Surrogate-model predictions

Pnma LaYO₃(100)/F4̄3m CdSe(110) junction by estimated r²SCAN+rVV10 → interface separation energy 1.1 J m⁻²
Fd3̄m TiW(111) [bcc (111)]/Fm3̄m Rh₂P(111) junction by estimated r²SCAN+rVV10 → interface separation energy 5.2 J m⁻²
R3̄m B₁₃C₂(011̄2)/I4₁/amd Sn(100) junction by estimated r²SCAN+rVV10 → interface separation energy 1.9 J m⁻²
Fm-3m KI(100) on P2/c ScNbO4(110) by estimated r²SCAN+rVV10 → interface separation energy 0.3 J m⁻²